A fitted model's guesses for possibly hypothetical materials (not calculations)

ML-r²SCAN+rVV10 run on MnZr4Te8 (C2/m, monoclinic) finished: charge-current spin polarization P_j = -18 %